ML-HSE06 + spin-orbit coupling predicts that the junction between Ga0.875Al0.125As and AlP0.25As0.75, (001) orientation, at the in-plane lattice constant of GaAs (remark: this method failed a lab check) has a VBO (Al0.125Ga0.875As − AlAs0.75P0.25) of 0.61 eV.

ML-HSE gives a substitutional fluorine impurity at the oxygen site (F_O) in WBaO4 (I4_1/a) (remark: further charges may be stable) a transition level ε(+1/0) measured from the VBM of 4.34 eV.